Learned estimates of DFT results for known or invented materials (not simulated directly):

According to ML-r²SCAN, Ti6Al6ZnPt2 in Cmmm has a reflectance (550 nm) of 54 %. According to ML-r²SCAN, ZnRu5Al4 in No. 79 has a reflectance (550 nm) of 34 %. At the ML-r²SCAN level, MgSn3Si in No. 107 shows a reflectance (550 nm) of 61 %. According to ML-r²SCAN, Th3Si3Ni4Mo2Pt12 in R-3m has a reflectance (550 nm) of 56 %. At the ML-r²SCAN level, CoRu5Mg4 in P4/mmm shows a reflectance (550 nm) of 56 %. According to ML-r²SCAN, U3Ni3Sr4 in No. 220 has a reflectance (550 nm) of 53 %. At the ML-r²SCAN level, Ti10GeSb6 in No. 162 shows a reflectance (550 nm) of 46 %. According to ML-r²SCAN, MgVCuIn in No. 216 has a reflectance (550 nm) of 49 %. At the ML-r²SCAN+rVV10 level, La4P2SSe in P2/m shows a reflectance (550 nm) of 21 %. At the ML-r²SCAN level, Sc8CAs4Se3 in No. 166 shows a reflectance (550 nm) of 36 %. According to ML-r²SCAN, SrMg3Nb3Ir2Pd4 in No. 166 has a reflectance (550 nm) of 52 %. At the ML-r²SCAN level, Zr3Ru2Pt in No. 123 shows a reflectance (550 nm) of 48 %. At the ML-r²SCAN level, TiNb14Cr in No. 65 shows a reflectance (550 nm) of 57 %. According to ML-r²SCAN, Sc3MnSn2 in No. 123 has a reflectance (550 nm) of 49 %. At the ML-r²SCAN level, Te2Pd2Sn in No. 15 shows a reflectance (550 nm) of 57 %. According to ML-r²SCAN, CaTi4S8 in C2/m has a reflectance (550 nm) of 32 %. According to ML-r²SCAN, Ca5Zn6 in No. 65 has a reflectance (550 nm) of 72 %. According to ML-r²SCAN, IrNiP6 in No. 12 has a reflectance (550 nm) of 43 %. According to ML-r²SCAN, LaYIn5Rh3 in No. 187 has a reflectance (550 nm) of 51 %. According to ML-r²SCAN, Zr8Sn4CRu3 in No. 166 has a reflectance (550 nm) of 51 %. According to ML-r²SCAN, Mg23Ge7Rh6N8 in No. 186 has a reflectance (550 nm) of 43 %. According to ML-r²SCAN, Fe3Sb7 in No. 229 has a reflectance (550 nm) of 58 %. According to ML-r²SCAN, Dy2Al4CuSn3 in No. 115 has a reflectance (550 nm) of 61 %. At the ML-r²SCAN level, Ta15Zn15Ga4Ir12Au2 in P4/mmm shows a reflectance (550 nm) of 55 %. At the ML-r²SCAN level, SrY2O2Pt7 in No. 166 shows a reflectance (550 nm) of 53 %. According to ML-r²SCAN, Tb9TmCrNi9Ge4 in P3m1 has a reflectance (550 nm) of 51 %. According to ML-r²SCAN, La2Rh3PtSi4 in No. 115 has a reflectance (550 nm) of 43 %. According to ML-r²SCAN, ordered Ba0.5Sr0.375Ca0.125 in No. 12 has a reflectance (550 nm) of 60 %. According to ML-r²SCAN, Ca3Ag2 in R-3c has a reflectance (550 nm) of 74 %. According to ML-r²SCAN, V2IrPt5 in I4/mmm has a reflectance (550 nm) of 64 %. At the ML-r²SCAN level, Y3InB in Pm-3m shows a reflectance (550 nm) of 40 %. According to ML-r²SCAN, Sc3Pt2Ga3 in No. 189 has a reflectance (550 nm) of 58 %.